formula  symmetry  case  theory  remark  trap level Et − Ev (0/−1) [eV]
Cu2HfSeTe2  C2/m, monoclinic  N_Se  ML-HSE06  further charges may be stable  0.0
Al3B2Cs9Te11  P21/c, monoclinic  Vac_Al  ML-r2SCAN+rVV10 with HSE06 band edges  further charges may be stable  1.0
Bi2Se3  Pnma, orthorhombic  Pb_Bi  ML-HSE06  further charges may be stable  0.2
Ag3AsCa2O6  P-6m2, hexagonal  Vac_O  ML-HSE06  further charges may be stable  2.0
Si2Se3S  Cm  Br on S's site  ML-r2SCAN+rVV10 with HSE06 band edges  further charges may be stable  2.1
C3Ca3Se  P-6m2, hexagonal  Ca_Se  ML-HSE06  further charges may be stable  1.8
In2O3  Ia-3, cubic  Au_In  ML-r2SCAN with HSE06 band edges  further charges may be stable  2.4
AgCuAl2S4  I-42m  interstitial S  ML-r2SCAN with HSE06 band edges  further charges may be stable  1.6